Machine-learning estimates, not calculations

compound, theory, remark, work of separation [J/m²]
CuZn (110)/Ti-terminated Ti3AlC2 (0001) stack, surrogate r²SCAN+rVV10, "this method has passed no lab check, and failed one on pairs that react", 3.8
BaMoO4 (001) covered by Ni3S2 (10-11), surrogate r²SCAN+rVV10, this method failed a lab check: work of separation, 0.8
Pm-3m ThTe(111) on I4/mmm Ca4As2O(001), surrogate r²SCAN+rVV10, this method failed a lab check: work of separation, 1.2
Bi2O2S (021) covered by CuAl2 (211), surrogate r²SCAN+rVV10, this method failed a lab check: work of separation, 1.2
Pb(001) on TiSi(110) (FeB structure), surrogate r²SCAN+rVV10, "this method has passed no lab check, and failed one on pairs that react", 1.2
Y(0001) on TaN-ended TaN(10−11) (tungsten carbide structure), surrogate r²SCAN+rVV10, "this method has passed no lab check, and failed one on pairs that react", 3.6
RbNdO2 (10-14) covered by Au (100), surrogate r²SCAN+rVV10, this method failed a lab check: work of separation, 0.9
Ga (010)/Ta-terminated Ta2N (10−11) stack, surrogate r²SCAN+rVV10, "this method has passed no lab check, and failed one on pairs that react", 3.8
Fm-3m Ag(110) on I41md TaP(101), surrogate r²SCAN+rVV10, -, 2
Cu (100) covered by Li (111), surrogate r²SCAN+rVV10, -, 2
MgRh2O4 (100) covered by YB6 (110), surrogate r²SCAN+rVV10, this method failed a lab check: work of separation, 4
Nb2AlC (0001) covered by CuAl2 (110), surrogate r²SCAN+rVV10, -, 4